Learned estimates of DFT results for real and hypothetical materials (not calculations):

We ran ML-HSE06+SOC on the Ga$_{0.1875}$In$_{0.8125}$As–Cd$_{0.625}$Mg$_{0.375}$S$_{0.25}$Se$_{0.1875}$Te$_{0.5625}$ heterointerface, pseudomorphic on In$_{0.5625}$Ga$_{0.4375}$As(001) (remark: this method failed a lab check) and found that its hole barrier from the first layer into the second is 0.41 eV. When the MgTe$_{0.0625}$Se$_{0.9375}$–In$_{0.5}$Al$_{0.5}$As$_{0.625}$P$_{0.375}$ heterointerface, pseudomorphic on GaAs(001) is calculated with ML-HSE06+SOC (remark: this method failed a lab check), the hole barrier from the first layer into the second is -1.12 eV. When the GaAs–In$_{0.25}$Al$_{0.75}$As$_{0.875}$P$_{0.125}$ heterointerface, pseudomorphic on InP(001) is calculated with ML-HSE06+SOC (remark: this method failed a lab check), the hole barrier from the first layer into the second is 0.52 eV. We ran ML-HSE06+SOC on the AlP$_{0.875}$As$_{0.125}$–GaSb$_{0.375}$As$_{0.625}$ heterointerface, pseudomorphic on GaP(001) (remark: this method failed a lab check) and found that its hole barrier from the first layer into the second is -1.77 eV. When the Ga$_{0.6875}$In$_{0.3125}$As–Al$_{0.625}$Ga$_{0.375}$As$_{0.5625}$Sb$_{0.4375}$ heterointerface, pseudomorphic on Zn$_{0.125}$Cd$_{0.875}$Se(001) is calculated with ML-HSE06+SOC (remark: this method failed a lab check), the hole barrier from the first layer into the second is 0.04 eV. We ran ML-HSE06+SOC on Si0.78125Ge0.21875/Si0.875Sn0.125 on Si(001) (remark: this method failed a lab check) and found that its hole barrier from the first layer into the second is -0.28 eV. We ran ML-HSE06+SOC on the Mg$_{0.125}$Cd$_{0.0625}$Zn$_{0.8125}$O–GaP heterointerface, pseudomorphic on ZnO(10−10) (remark: this method failed a lab check) and found that its hole barrier from the first layer into the second is -0.71 eV. When the Ga$_{0.5625}$In$_{0.4375}$As–Ga$_{0.6875}$Al$_{0.3125}$As heterointerface, pseudomorphic on Si$_{0.25}$Ge$_{0.75}$(110) is calculated with ML-HSE06+SOC (remark: this method failed a lab check), the hole barrier from the first layer into the second is 0.39 eV. We ran ML-HSE06+SOC on the Ga$_{0.4375}$In$_{0.5625}$As–InAs heterointerface, pseudomorphic on InAs(001) (remark: this method failed a lab check) and found that its hole barrier from the first layer into the second is 0.14 eV. When the Al$_{0.25}$Ga$_{0.75}$As$_{0.5}$P$_{0.5}$–AlSb$_{0.3125}$P$_{0.6875}$ heterointerface, pseudomorphic on Ge(110) is calculated with ML-HSE06+SOC (remark: this method failed a lab check), the hole barrier from the first layer into the second is -0.12 eV. We ran ML-HSE06+SOC on In0.125Ga0.875As/Al0.5625Ga0.4375As on In0.125Al0.875As(001) (remark: this method failed a lab check) and found that its hole barrier from the first layer into the second is 0.31 eV. When the InAs–In$_{0.875}$Al$_{0.125}$As$_{0.8125}$P$_{0.1875}$ heterointerface, pseudomorphic on InP(001) is calculated with ML-HSE06+SOC (remark: this method failed a lab check), the hole barrier from the first layer into the second is 0.20 eV. When the In$_{0.3125}$Al$_{0.6875}$As$_{0.6875}$Sb$_{0.3125}$–In$_{0.375}$Al$_{0.625}$As$_{0.1875}$Sb$_{0.8125}$ heterointerface, pseudomorphic on InP(001) is calculated with ML-HSE06+SOC (remark: this method failed a lab check), the hole barrier from the first layer into the second is -0.54 eV. When the GaP$_{0.1875}$As$_{0.8125}$–In$_{0.375}$Al$_{0.625}$As$_{0.6875}$P$_{0.3125}$ heterointerface, pseudomorphic on GaAs(001) is calculated with ML-HSE06+SOC (remark: this method failed a lab check), the hole barrier from the first layer into the second is 0.31 eV. We ran ML-HSE06+SOC on In0.5Al0.5As/Al0.625Ga0.375As0.4375Sb0.5625 on InP(001) (remark: this method failed a lab check) and found that its hole barrier from the first layer into the second is -0.49 eV. We ran ML-HSE06+SOC on the Ga$_{0.5625}$In$_{0.4375}$As–In$_{0.3125}$Al$_{0.6875}$As$_{0.5625}$Sb$_{0.4375}$ heterointerface, pseudomorphic on InP(001) (remark: this method failed a lab check) and found that its hole barrier from the first layer into the second is -0.16 eV. When the Ga$_{0.5}$Al$_{0.5}$Sb–Al$_{0.5}$In$_{0.5}$As heterointerface, pseudomorphic on InP(001) is calculated with ML-HSE06+SOC (remark: this method failed a lab check), the hole barrier from the first layer into the second is 0.96 eV. When the Hg$_{0.375}$Cd$_{0.625}$Se$_{0.5625}$Te$_{0.4375}$–Hg$_{0.375}$Cd$_{0.625}$S$_{0.3125}$Te$_{0.6875}$ heterointerface, pseudomorphic on CdTe(001) is calculated with ML-HSE06+SOC (remark: this method failed a lab check), the hole barrier from the first layer into the second is -0.07 eV. When Al0.25Ga0.75As/AlAs0.75P0.25 on AlAs(001) is calculated with ML-HSE06+SOC (remark: this method failed a lab check), the hole barrier from the first layer into the second is 0.52 eV. We ran ML-HSE06+SOC on Si0.1875Ge0.75Sn0.0625/Si0.25Ge0.75 on Si0.75Ge0.25(001) (remark: this method failed a lab check) and found that its hole barrier from the first layer into the second is 0.21 eV. When the GaP$_{0.25}$As$_{0.75}$–Al$_{0.9375}$Ga$_{0.0625}$As$_{0.25}$P$_{0.75}$ heterointerface, pseudomorphic on GaAs(001) is calculated with ML-HSE06+SOC (remark: this method failed a lab check), the hole barrier from the first layer into the second is 0.70 eV. When Ge/Si0.6875Ge0.28125Sn0.03125 on Si(001) is calculated with ML-HSE06+SOC (remark: this method failed a lab check), the hole barrier from the first layer into the second is 0.65 eV. When the In$_{0.5}$Ga$_{0.5}$As$_{0.9375}$Sb$_{0.0625}$–ZnTe$_{0.4375}$S$_{0.5625}$ heterointerface, pseudomorphic on AlAs(001) is calculated with ML-HSE06+SOC (remark: this method failed a lab check), the hole barrier from the first layer into the second is 0.75 eV. We ran ML-HSE06+SOC on InAs0.0625Sb0.9375/In0.625Ga0.375As on Al0.25Ga0.75Sb(110) (remark: this method failed a lab check) and found that its hole barrier from the first layer into the second is 0.81 eV.